Ca3In2Sn3 (space group Cmcm) by ML-r²SCAN → absorption cross section per unit volume of a small sphere in water from 400 to 700 nm 12.9 μm²/μm³
BaLa2MgGa2 (space group R-3m) by ML-r²SCAN → largest principal plasma frequency 1.51 eV
C20H24BrNO3 (space group P2_1/c) by ML-r²SCAN → ionic contribution to the dielectric constant 0.99
Fr3PaSi2O8 (space group P-3m1) by ML-r²SCAN shifted to the HSE06 gap → ordinary index no at 589 nm (E ⊥ c) 1.77